1. NZP-type As3KO12Zr2: ML-r2SCAN electron effective mass 4.1 m0
2. CdSSe (Se fraction 0.625)/InGaAs (In fraction 0.125) heterojunction on a (001) InP substrate: ML-HSE06+SOC (remark: this method failed a lab check) ΔEc (In0.125Ga0.875As relative to CdS0.375Se0.625) 0.14 eV
3. MoSe4Te4W3 in No. 187: ML-r2SCAN+rVV10 (remark: without LO-TO splitting) highest-frequency Γ mode without LO–TO splitting 310 1/cm
4. C3Pt2Ta4(0001) slab in No. 164: ML-r2SCAN specific surface energy 1.25 J/m2
5. C40 TaGe2(10-11)/hexagonal Ni3N(0001) interface: ML-r2SCAN+rVV10 (remark: this method failed a lab check) ideal work of separation 3.72 J/m2
6. MgCdWO5 in Pnma: ML-r2SCAN electron effective mass 1.41 m0
7. Zr3Rh in P42/n, (100) surface: ML-r2SCAN+rVV10 E_vac − EF 3.59 eV
8. melt-quenched amorphous Zr–Ba–O (23.4 at.% Zr, 14.9 at.% Ba and 61.7 at.% O): ML-r2SCAN+rVV10 (remark: a learned potential made the glass) per-atom formation energy -3.52 eV atom⁻¹